Within ML-r2SCAN+rVV10, DyK4HCl6 [R3, no. 146] is found to have an electron effective mass m* of 3.9 m₀.

melt-quenched amorphous germanium silicon bismuth titanium oxide (Ge0.67Si0.21Bi0.06Ti0.06O1.97) was studied in ML-r2SCAN+rVV10 (remark: a learned potential made the glass), where its Young's modulus E equals 45.7 GPa.